Surrogate-model predictions

α-Al2O3, Cu_Al-O_i complex by ML-predicted hybrid DFT (HSE06) (remark: shallow levels aren't counted) => transition level above valence band (-2/-4) 4.92 eV
4H-SiC, N_i migration, 3+ charge state by ML-estimated hybrid DFT (HSE06) => migration barrier 1.73 eV